monolayer GaSe on RuO2(110) | ML-r2SCAN+rVV10 with HSE06 band edges (remark: this method failed a lab check) | electron barrier: 2.09 eV
single-layer GaTe/Pt3Sn(111) | ML-r2SCAN+rVV10 with HSE06 band edges (remark: this method failed a lab check) | electron barrier: 0.75 eV
monolayer α-In2Se3 (octahedral In down) on Au(100) | ML-r2SCAN+rVV10 with HSE06 band edges (remark: this method failed a lab check) | electron barrier: -0.44 eV
single-layer Sb2Te3/Zn(0001) | ML-r2SCAN+rVV10 with HSE06 band edges (remark: this method failed a lab check) | electron barrier: -0.18 eV
monolayer ZrS3 on graphite | ML-r2SCAN+rVV10 with HSE06 band edges (remark: this method failed a lab check) | electron barrier: 0.16 eV
single-layer Sb2Te3/VTe2 | ML-r2SCAN+rVV10 with HSE06 band edges (remark: this method failed a lab check) | electron barrier: 0.31 eV
single-layer GaS/Co(0001) | ML-r2SCAN+rVV10 with HSE06 band edges (remark: this method failed a lab check) | electron barrier: 0.64 eV
single-layer WSSe (Se side down)/Au(111) | ML-r2SCAN+rVV10 with HSE06 band edges (remark: this method failed a lab check) | electron barrier: 1.15 eV
single-layer WSSe (Se side down)/Ta(111) | ML-r2SCAN+rVV10 with HSE06 band edges (remark: this method failed a lab check) | electron barrier: 0.70 eV
single-layer MoSSe (Se side down)/Ir(100) | ML-r2SCAN+rVV10 with HSE06 band edges (remark: this method failed a lab check) | electron barrier: 1.01 eV
single-layer PtSe2/Y(0001) | ML-r2SCAN+rVV10 with HSE06 band edges (remark: this method failed a lab check) | electron barrier: 1.22 eV
single-layer WSSe (Se side down)/PdTe2 | ML-r2SCAN+rVV10 with HSE06 band edges (remark: this method failed a lab check) | electron barrier: 1.37 eV
single-layer SnS/Al(110) | ML-r2SCAN+rVV10 with HSE06 band edges (remark: this method failed a lab check) | electron barrier: 0.75 eV
single-layer GaS/Mg(10-10) | ML-r2SCAN+rVV10 with HSE06 band edges (remark: this method failed a lab check) | electron barrier: 0.35 eV
single-layer Sb2Te3/Cr(110) | ML-r2SCAN+rVV10 with HSE06 band edges (remark: this method failed a lab check) | electron barrier: -0.23 eV
monolayer HfS2 on Os(10-10) | ML-r2SCAN+rVV10 with HSE06 band edges (remark: this method failed a lab check) | electron barrier: 0.56 eV
single-layer SnS/Ta2Se | ML-r2SCAN+rVV10 with HSE06 band edges (remark: this method failed a lab check) | electron barrier: 0.86 eV
single-layer SnSe/Ag(111) | ML-r2SCAN+rVV10 with HSE06 band edges (remark: this method failed a lab check) | electron barrier: 0.69 eV
monolayer Bi2Se3 on Au(100) | ML-r2SCAN+rVV10 with HSE06 band edges (remark: this method failed a lab check) | electron barrier: -0.71 eV
single-layer ZrNCl/NiSi2(111) | ML-r2SCAN+rVV10 with HSE06 band edges (remark: this method failed a lab check) | electron barrier: 0.25 eV
single-layer BiOBr/Al(110) | ML-r2SCAN+rVV10 with HSE06 band edges (remark: this method failed a lab check) | electron barrier: -0.51 eV
single-layer MoS2/ZrSiSe | ML-r2SCAN+rVV10 with HSE06 band edges (remark: this method failed a lab check) | electron barrier: 0.81 eV
single-layer HfS2/Au(111) | ML-r2SCAN+rVV10 with HSE06 band edges (remark: this method failed a lab check) | electron barrier: 0.31 eV
single-layer ZrS3/Pt(100) | ML-r2SCAN+rVV10 with HSE06 band edges (remark: this method failed a lab check) | electron barrier: 0.35 eV